Values estimated by a neural network for possibly hypothetical materials

monoclinic Zn4As2Se (C2) by ML-r²SCAN -> ion-clamped dielectric constant (r²SCAN) 11.7
rhombohedral In2Cr2MnSb3F16 (R3) by ML-r2SCAN+U+rVV10 and HSE06 -> optical dielectric constant 2.91
monoclinic SrCaB4W2O12 (C2) by ML-HSE06 -> optical dielectric constant 3.44
triclinic InNiF6 (P-1) by ML-r2SCAN+U and HSE06 -> optical dielectric constant 2.70
BiSnSe2Br (C2/m) by ML-HSE06 -> optical dielectric constant 11.7
Tm3W2SbO12 (Pc) by ML-r²SCAN -> ion-clamped dielectric constant (r²SCAN) 4.99
trigonal Ac2H2SeS (P-3m1) by ML-HSE06 -> optical dielectric constant 5.80
triclinic C8H10CuN8O6 (P-1) by ML-r²SCAN -> ion-clamped dielectric constant (r²SCAN) 2.98